ML-r²SCAN predicts that AuMn₃ in I4/mmm has an imaginary part of the dielectric function at 633 nm of 17.9.
ML-r2SCAN+rVV10 gives Ga₄Mn₄Se₅S₅ in Cm a DOS effective mass m_d* of the conduction band of 0.261 m₀.
ML-r²SCAN gives ScBN2 in P-1 (at 300 K) a lattice contribution to the thermal conductivity with 100 nm grains of 6.3 W/m-K.
ML-HSE06 predicts that Ra2MgSe3 in Pm has a predicted SOC-corrected minimum direct gap of 2.80 eV.
ML-r2SCAN+U gives MnRbP₄O₁₂ in P1 a C12 of 19 GPa.
ML-r²SCAN predicts that Ta4Ni5As5 in I-4 has a bulk modulus of elasticity of 177 GPa.
ML-r2SCAN+U and HSE06 predicts that MnCr2NiAg2F12 in P-31c has a total IR intensity of 4357 km/mol.
ML-r²SCAN predicts that NiZnSe₂ in Cm has a maximum thin-film energy harvesting figure of merit of 0.57 GPa.
ML-r2SCAN+rVV10 gives Y₂SSe₂ in Immm (temperature: 300 K) a frequency ω at which the normalized cumulative κ_L reaches 50% of 58.6 cm-1.
ML-r2SCAN+rVV10 predicts that a-Zr₀.₈₃Al₀.₁₇O₀.₈₈N₀.₆₉ (remark: a learned potential made the glass) has a mean number of nearest neighbours around a cation of 5.71.
ML-r2SCAN+rVV10 predicts that C₇H₇LiO₄ in P2₁/c has a density-of-states mass m_d* for holes of 8.5 m₀.
ML-r2SCAN+U gives Mn3Cu10Ni2O15 in P21 (at 300 K) a median phonon lifetime (heat-carrying modes) of 18.5 ps.